1. amorphous Si0.9Ti0.1O1.71N0.19–SiGe interface: ML-r2SCAN with hybrid band edges (remark: a learned potential made the glass; this method failed a lab check) conduction band offset of Si0.9Ti0.1O1.71N0.19 with respect to SiGe 2.36 eV
2. amorphous Lu0.5Dy0.5O1.09N0.27–4H-SiC interface: ML-r2SCAN with hybrid band edges (remark: a learned potential made the glass; this method failed a lab check; 4f levels left out) conduction band offset of Lu0.5Dy0.5O1.09N0.27 with respect to 4H-SiC -0.16 eV
3. amorphous Si0.9Ga0.1O1.67N0.19–GaN interface: ML-r2SCAN with hybrid band edges (remark: a learned potential made the glass; this method failed a lab check) conduction band offset of Si0.9Ga0.1O1.67N0.19 with respect to GaN 3.42 eV
4. amorphous Al0.6Ti0.4O1.7 on GaN: ML-r2SCAN with hybrid band edges (remark: a learned potential made the glass; this method failed a lab check) conduction band offset of Al0.6Ti0.4O1.7 with respect to GaN 1.44 eV